| crystal | symmetry | system | functional | remark | (0/+1) CTL above the VBM [eV] |
|---|---|---|---|---|---|
| Ni2MoO4(TeO3) | P21 | Tm on Ni's site | ML-HSE06 | further charges may be stable; 4f levels left out | 3.23 |
| MoS2 | P63/mmc | fluorine substitutional on sulfur | ML-r2SCAN+rVV10 with HSE06 band edges | further charges may be stable | 0.60 |
| CNAS (Ca3Al3NbSi2O14) | - | nitrogen substitutional on oxygen | ML-HSE06 | further charges may be stable | 1.77 |
| RbH | Fm-3m | copper interstitial | ML-r2SCAN+rVV10 with HSE06 band edges | further charges may be stable | 3.73 |
| ZrO2 | P21/c | niobium substitutional on zirconium | ML-HSE06 | further charges may be stable | 3.69 |
| Cs2Ag4S3 | C2/m | interstitial Ag | ML-HSE06 | further charges may be stable | 0.98 |
| HfGe15Te8Se8 | P1 | iron substitutional on tellurium | ML-r2SCAN+rVV10 with HSE06 band edges | further charges may be stable | 0.09 |
| BiScTe3 | R3m | zirconium substitutional on scandium | ML-HSE06 | further charges may be stable | 0.93 |
| α-Cu(H2PO2)2 | - | thulium substitutional on phosphorus | ML-HSE06 | further charges may be stable; 4f levels left out | 0.90 |
| CdTe | P63mc | indium substitutional on cadmium | ML-HSE06 | further charges may be stable | 1.61 |
| ordered ZnSnAs0.5P1.5 | C2 | tellurium substitutional on tin | ML-DD-RSH-CAM | further charges may be stable | 0.86 |
| ordered CuAlSe0.5S1.5 | C2 | neodymium substitutional on copper | ML-HSE06 | further charges may be stable; 4f levels left out | 1.90 |
| Ba2GeS4 | P21/m | dysprosium substitutional on germanium | ML-r2SCAN+rVV10 with HSE06 band edges | further charges may be stable; 4f levels left out | 0.81 |
| Sr3Si25B2As32 | P2 | hafnium substitutional on silicon | ML-r2SCAN with HSE06 band edges | further charges may be stable | 0.11 |
| Li2O | Pnma | sodium substitutional on lithium | ML-r2SCAN with HSE06 band edges | further charges may be stable | 0.85 |
| V4O5 | Pmn21 | interstitial H | ML-DD-RSH-CAM | further charges may be stable | 1.12 |
| ordered Sc0.25Al0.75N | Cm | carbon substitutional on nitrogen | ML-HSE06 | further charges may be stable | 0.94 |
| Al11Zn3Cr3O27 | P21 | native oxygen interstitial | ML-HSE06 | further charges may be stable | 0.65 |
| AlAs | P63mc | ruthenium substitutional on arsenic | ML-r2SCAN with HSE06 band edges | further charges may be stable | 0.39 |
| CaZrO3 | Pnma | Cl on O's site | ML-HSE06 | further charges may be stable | 5.54 |
| PtP2O6 | Pmna | chlorine substitutional on oxygen | ML-HSE06 | further charges may be stable | 2.32 |
| Ra2ZnSi2O7 | P-421m | zinc-on-radium antisite | ML-r2SCAN with HSE06 band edges | further charges may be stable | 1.01 |
| InSbO4 | P21/c | hydrogen interstitial | ML-DD-RSH-CAM | further charges may be stable | 3.96 |
| weberite-type Y3TaO7 | C2221 | aluminum substitutional on tantalum | ML-r2SCAN with HSE06 band edges | further charges may be stable | 0.85 |